Machine-learning estimates for real and hypothetical materials (not calculations):

According to ML-DFT (r2SCAN), non-crystalline Ge₃₂Se₅₆S₁₂ (remark: a learned potential made the glass) has a zero-frequency dielectric constant of 7.7.
According to ML-DFT (r2SCAN), Sc2CrCo3 in P63/mmc has a plasma energy ħω_p of 2.55 eV.
At the ML-r2SCAN+rVV10 level, PbO (100) [Pbcm] with a TiN (100) [Fm3̄m] overlayer (remark: this method failed a lab check) shows a work of interfacial separation of 0.47 J/m².
According to ML-BEEF-vdW, on RPBE's structures, the (041) surface of Ca3Zn6Ge8 in Cmmm has an adsorption energy ΔE_ads of OH calculated with the BEEF-vdW functional of -1.07 eV.
At the ML-r2SCAN+rVV10 level, non-crystalline La₀.₆₅Sr₀.₃₅O₁.₁₃₆N₀.₁₂₆ (remark: a learned potential made the glass) shows a ρ of 5.54 g/cm³.
According to ML-hybrid DFT (HSE06), Po₂HgSiSe₄ in I4̄2m has a predicted bandgap energy of 0.56 eV.
According to ML-r2SCAN+rVV10, FrUTe₂ in P6₃/mmc (remark: without LO-TO splitting) has a maximum zone-center phonon frequency (no LO-TO splitting) of 136 cm⁻¹.
At the ML-DFT (r2SCAN) level, non-crystalline Fe₃₈B₂₇Co₁₆P₁₉ (remark: a learned potential made the glass) shows a ρ of 6.60 g/cm³.
At the ML-HSE06 + spin-orbit coupling level, the InP₀.₈₇₅As₀.₁₂₅/Ga₀.₃₇₅Al₀.₆₂₅As heterojunction (substrate: In₀.₅₆₂₅Al₀.₄₃₇₅As(110)) (remark: this method failed a lab check) shows a valence band offset (InAs₀.₁₂₅P₀.₈₇₅ relative to Al₀.₆₂₅Ga₀.₃₇₅As) of -0.16 eV.
At the ML-RPBE level, the (112) Sr₂Ir₃CuGe₄ surface in P4̄m2 shows a RPBE adsorption energy of O of -0.14 eV.
According to ML-HSE06 + spin-orbit coupling, the Ge₀.₇₁₈₇₅Si₀.₂₈₁₂₅/Sn₀.₀₉₃₇₅Si₀.₉₀₆₂₅ heterojunction (substrate: Si₀.₆₈₇₅Ge₀.₃₁₂₅(001)) (remark: this method failed a lab check) has a conduction band offset (Si₀.₉₀₆₂₅Sn₀.₀₉₃₇₅ relative to Si₀.₂₈₁₂₅Ge₀.₇₁₈₇₅) of -0.29 eV.
According to ML-DFT (r2SCAN), Ni substituting for N in gallium nitride in P6₃mc (remark: further charges may be stable) has a (+/0) donor level above the valence band of 1.34 eV.